(10$\bar{1}$4)-oriented CrTiN$_2$ surface (space group #166) by ML-r²SCAN -> fluorine adsorption energy calculated with the r²SCAN functional -1.47 eV
Zr6MnVSnTe3 (space group Cmmm), (131) surface by ML-RPBE -> E$_{ads}$(S) from RPBE -2.89 eV
(1 1 0)-oriented Os$_3$Al surface (space group #225) by ML-RPBE -> CH$_3$ adsorption energy using the revised PBE functional of Hammer, Hansen and Nørskov 0.63 eV
(1 1 1)-oriented Nb$_3$VCo$_4$Pt$_3$Au surface (space group #129) by ML-r²SCAN -> adsorption energy of CO calculated with the r²SCAN functional -2.25 eV